non-crystalline (GeO$_{2}$)$_{0.632}$(Al$_{2}$O$_{3}$)$_{0.316}$(WO$_{3}$)$_{0.053}$ by ML-r2SCAN meta-GGA (remark: a learned potential made the glass) => static dielectric constant 8.0